Compound	Space group	System	Method	Valence band maximum below the vacuum level [eV]
TiBa2C2O8	P-43n, cubic	(211) surface, from the bulk band edges	ML-r2SCAN	6.39